Calculated results with some random noise added

* alpha-Al2O3 [R-3c], Ca on Al's site next to Ge on Al's site: approximate HSE (remark: some electrons of Ca_Al–Ge_Al(-3) may be the host's own) (2−/3−) level relative to the valence band maximum 8.3 eV
* 4H-SiC [P63mc], P on Si's site next to Ti on Si's site: approximate HSE (+/0) level relative to the valence band maximum 2.59 eV
* wurtzite GaN [P6_3mc], nearest-neighbor C_N–Cd_Ga pair: approximate HSE (remark: C_N–Cd_Ga(+4) may not be converged) (4+/2+) level relative to the valence band maximum 1.32 eV
* ordered Hf0.5Zr0.5O2 [Pc], nearest-neighbor N_O–Ti_Hf pair, ordered alloy structure: approximate HSE (remark: the host may rearrange around N_O–Ti_Hf(+5)) (5+/3+) level relative to the valence band maximum 0.6 eV
* α-quartz SiO2 [P3221], C on O's site next to interstitial H: approximate HSE acceptor ionization energy (0/−) 5.27 eV
* cubic CaF2, La_Ca: approximate HSE (remark: the host may rearrange around La_Ca(-1)) acceptor ionization energy (0/−) 8.69 eV
* o-HfO2 [Pca2_1], nearest-neighbor H_i–O_i pair: approximate HSE (+/−) level relative to the valence band maximum 1.93 eV
* monoclinic ZrO2 [P2_1/c], nearest-neighbor N_O–F_i pair: approximate HSE (remark: N_O–F_i(+3) can rearrange into a lower defect; the host may rearrange around N_O–F_i(+3); N_O–F_i(0) can rearrange into a lower defect; N_O–F_i can rearrange into a lower defect) (3+/0) level relative to the valence band maximum 2.21 eV
* zinc-blende Si0.5Ge0.5, nearest-neighbor V_Si–V_Si pair, ordered alloy structure: approximate HSE (remark: v_Si–v_Si(+1) can rearrange into a lower defect; v_Si–v_Si(0) can rearrange into a lower defect; v_Si–v_Si can rearrange into a lower defect) (+/0) level relative to the valence band maximum 0.48 eV
* β-Ga2O3 [C2/m], nearest-neighbor Be_Ga–S_O pair: approximate HSE (+/−) level relative to the valence band maximum 2.04 eV
* InGaZnO4 [P2/m], nearest-neighbor Mg_Zn–V_O pair, ordered alloy structure: approximate HSE (2+/0) level relative to the valence band maximum 2.38 eV
* wurtzite AlN [P63mc], Li on Al's site: approximate HSE acceptor ionization energy (0/−) 1.01 eV
* wurtzite BeO, nearest-neighbor V_Be–V_O pair: approximate HSE (+/0) level relative to the valence band maximum 1.62 eV
* rhombohedral LaAlO3 [R-3c], Si on Al's site next to a vacancy of La: approximate HSE (remark: the host may rearrange around Si_Al–v_La(0)) acceptor ionization energy (0/−) 0.25 eV
* wurtzite ZnO [P63mc], Ga on Zn's site next to Sn on Zn's site: approximate HSE (3+/+) level relative to the valence band maximum 1.65 eV
* HfSiO4 [I41/amd], P on Si's site next to Ti on Hf's site: approximate HSE (−/2−) level relative to the valence band maximum 6.02 eV